Compound, Symmetry, Case, Method, Remark, Result
Ga8Al3, "Fmm2, No. 42", -, ML-r²SCAN, -, plasma frequency 9.42 eV
Zn2HfF8, Immm, -, ML-r²SCAN, -, bulk elastic modulus 91 GPa
Zr6SnTe, "Pm-3, No. 200", -, ML-r2SCAN+rVV10, -, bulk elastic modulus 110 GPa
C2/c Bi2Ti4O11(20-1) on P63/mmc Ru(0001), -, -, ML-r2SCAN+rVV10, this method failed a lab check, W_sep 1.53 J/m²
Y4N2Te2Se, "C2/m, No. 12", -, ML-r²SCAN, -, average electron effective mass 0.76 m_0
K8Mg9In3Ga3SiP16, "P-1, No. 2", -, ML-r²SCAN, -, ε∞ (r2SCAN) 6.54
film of Pd(111) on NaCl(110), -, -, ML-r2SCAN+rVV10, this method failed a lab check, W_sep 0.70 J/m²
amorphous Mg0.8Si0.2O1.2 on a 4H-SiC substrate, -, -, ML-r2SCAN with hybrid band edges, a learned potential made the glass; this method failed a lab check, conduction-band offset (insulator minus the semiconductor) 0.67 eV
Si2GeN4, "P-43n, No. 218", -, ML-r²SCAN, -, formation energy from the elements -0.83 eV per atom
KSc28Fe2C11N7, "Cmcm, No. 63", -, ML-r²SCAN, -, bulk elastic modulus 107 GPa
amorphous Si68Zr32 oxide, -, -, ML-r2SCAN+rVV10, a learned potential made the glass, elastic modulus 72 GPa
Sr5Pt19, "R-3m, No. 166", -, ML-r²SCAN, -, rigidity modulus 64 GPa
Na2Ca2FeF8, "Pbam, No. 55", -, ML-r²SCAN, -, optical permittivity ε_opt 2.18
CuCoNbGe2, "I-4m2, No. 119", -, ML-r²SCAN, -, estimated VBM–CBM gap 0.00 eV
CsBaTaSe4, "P21/m, No. 11", -, ML-r2SCAN+rVV10, without LO-TO splitting, top zone-centre optical mode 298 cm-1
Fm-3m RbBr(100) on Pnma GdAlO3(100), -, -, ML-r2SCAN+rVV10 with HSE06 band edges, 4f levels left out, valence-band offset (film minus the substrate) 0.15 eV
ScCo, "Pm-3m, No. 221", "paired Co-on-Sc and Sc-on-Co antisites, charge: 0", ML-r²SCAN, -, ΔE for site exchange of a nearby atom pair 3.07 eV
glassy tantalum lanthanum silicon titanium oxide (Ta0.48La0.27Si0.14Ti0.11O2.105), -, -, ML-r2SCAN+rVV10, a learned potential made the glass, elastic modulus 85 GPa
RaCu2O2(112) surface, "I41/amd, No. 141", -, ML-r2SCAN+rVV10, -, IP 3.75 eV
Pm-3m ScAl3(111) on R-3c Al2O3(01-12), -, -, ML-r2SCAN+rVV10 with HSE06 band edges, this method failed a lab check, n-type Schottky barrier 3.35 eV
PdGe on top of In2AsP(001), -, -, ML-r²SCAN, -, γ_int 0.71 J/m²
non-crystalline Zn-Ge-Bi-O (cation ratio Zn:Ge:Bi = 56:29:15), -, -, ML-r2SCAN+rVV10, a learned potential made the glass, elastic modulus 71 GPa
Ba4Ru2WO12, R3m, "O migration by the vacancy mechanism, charge: -2, path: the easiest", ML-r2SCAN on a learned potential's paths, -, Em 1.00 eV
ML MoTe2/NiTe2, -, -, ML-r2SCAN+rVV10 with HSE06 band edges, this method failed a lab check, n-type Schottky barrier 0.74 eV